Machine-learning estimates for materials that may not exist (not simulated directly):

Ca4ZnNiGe6Rh8 (Pm, monoclinic) / ML-DFT (r2SCAN) / formation energy -0.7 eV per atom
Na2CuO4(100) slab (Fd-3m, cubic) / ML-DFT (r2SCAN) / adsorption energy of N by r2SCAN 1.6 eV
melt-quenched amorphous Te0.59Mg0.41Ox / ML-DFT (r2SCAN) (remark: a learned potential made the glass) / formation energy -1.9 eV/atom
Cd6PdO8 (Fm-3m, cubic) / ML-DFT (r2SCAN) / hole mass 1.3 m_e
I4/mcm Ta2B(101) on Pnma SrSnO3(010) / ML-r2SCAN+rVV10 with HSE06 band edges (remark: this method failed a lab check) / electron barrier 0.1 eV
AcSiH6(0001) slab (R-3m, rhombohedral) / ML-DFT (r2SCAN) / ionization potential 4.6 eV
KNa2Tc3Ag6Br24 (R-3m) / ML-r2SCAN+rVV10 / formation energy -0.7 eV per atom
chalcopyrite MgSnSb2, substitutional silver on the tin site / ML-hybrid DFT (HSE06) (remark: further charges may be stable) / transition level above valence band (0/-1) 0.2 eV
La4RhPt3 (Pmm2, orthorhombic) / ML-DFT (r2SCAN) / estimated band gap 0.0 eV
Pm-3m LaAlO3(100) on I-4 ZnAl2Se4(100) / ML-r2SCAN+rVV10 with HSE06 band edges / valence offset (film less substrate) 0.9 eV
monoclinic BiScO3(010) contacted by hexagonal CrSb(10-10) / ML-r2SCAN+rVV10 with HSE06 band edges (remark: this method failed a lab check) / electron barrier 0.7 eV
Zr2Hf3Zn4(100) slab (P2_1/c, monoclinic) / ML-RPBE / adsorption energy of O by RPBE -2.7 eV